Predictions of a model fitted to DFT for known or invented materials.

Compound; Symmetry; Theory; Remark; Result
Al3BO3N2; Pnma, no. 62; ML-DFT-r2SCAN; -; bulk modulus 225 GPa
HNaCaSiS4; Cc, no. 9; ML-DFT-r2SCAN; -; lattice contribution to the thermal conductivity at 300 K (directional average, single isotope per element, r2SCAN + BTE) 1.0 W/m·K
amorphous Se-Sb-Ga-Te (11 at.% Sb, 9 at.% Ga and 8 at.% Te, balance Se); -; an ML model of a learned potential; -; ρ 4.7 g/cm3
NiMn2Ti3(AsO4)6; R3; ML-r2SCAN+U; without LO-TO splitting; highest Γ-point phonon frequency 985 cm-1
V3Te5F; R3; ML-r2SCAN+U; without LO-TO splitting; highest Γ-point phonon frequency 327 cm-1
amorphous Hf37Si32Y16Zr15 oxide; -; ML-r2SCAN with HSE06's shift; "a learned potential made the glass; this method failed a lab check"; predicted Tauc bandgap E_g 5.6 eV
amorphous tin indium aluminum oxide (In/(Sn+In+Al) = 0.29, Al/(Sn+In+Al) = 0.25); -; ML-r2SCAN+rVV10; a learned potential made the glass; formation energy per atom -2.1 eV per atom
Pt2GaSi2; I4/mmm, no. 139; ML-DFT-r2SCAN; -; room-temperature resistivity 24 micro-ohm cm